Machine-learning estimates, not calculations

HfB2(10-11)/SmRh(111) stack; ML-r2SCAN+rVV10; interfacial work of separation: 3.6 J/m^2
TiO(201)/ScS(100) stack; ML-r2SCAN+rVV10; interfacial work of separation: 1.2 J/m^2
FeS2(100)/WO3(001) stack; ML-r2SCAN+rVV10; interfacial work of separation: 1 J/m^2
interface between Ce(001) and X2 oxyorthosilicate-structured Y2SiO5(001); ML-r2SCAN+rVV10 (remark: this method failed a lab check: a work of adhesion's change between two substrates); interfacial work of separation: 1.5 J/m^2
CoSn2(101)/YH2(111) stack; ML-r2SCAN+rVV10; interfacial work of separation: 1.5 J/m^2
interface between Sb(0001) and zircon-structured YPO4(100); ML-r2SCAN+rVV10 (remark: this method failed a lab check: a work of adhesion's change between two substrates); interfacial work of separation: 0.3 J/m^2
Ti3O(10-10)/trigonal SiO2(10-10) stack; ML-r2SCAN+rVV10 (remark: this method failed a lab check: work of separation); interfacial work of separation: 3.9 J/m^2
interface between Y(0001) and calcium hexaboride-structured YB6(111); ML-r2SCAN+rVV10 (remark: this method has passed no lab check, and failed one on pairs that react); interfacial work of separation: 2.5 J/m^2